Hf2ScNbSb4 (R-3m) was studied in ML-r2SCAN meta-GGA, where its enthalpy of formation equals -0.59 eV atom⁻¹.